Machine-learning estimates, not calculations

formula; space group; case; theory; remark; (+3/+1) CTL below the CBM [eV]
monoclinic HfO2; P21/c; Lu on Hf's site next to Se on O's site; ML-estimated HSE; shallow levels aren't counted; 4.28